Estimates, from a fitted model

ML-estimated band gap [eV]:
Ho3NiO4F3 = 3.96
FeTbS<sub>3</sub> = 0.78
Bi1.8Al0.2Zr2O7 = 3.52
NiBr<sub>1.84</sub>Cl<sub>0.16</sub> = 2.75
Cd<sub>2</sub>Zn<sub>2</sub>CaK<sub>2</sub>Sb<sub>4</sub> = 0.56
Sm<sub>0.48</sub>Er<sub>0.52</sub>VO<sub>4</sub> = 3.57
SnMgLi<sub>2</sub>Se<sub>4</sub> = 2.28
Cu<sub>2</sub>ZnSnS<sub>1.19</sub>Se<sub>2.81</sub> = 1.16